Surrogate-model predictions

Formula & Case & Functional & Result \\
\hline
monoclinic HfO2 & single Li interstitial and Cu at an interstitial site on neighbouring sites & ML-HSE06 & binding energy of the +3 complex -0.28 eV \\
4H-SiC & N_i defect immediately neighbouring B at a site normally held by C & estimated HSE06 & binding energy (positive if they attract) (between neutral defects) 2.21 eV \\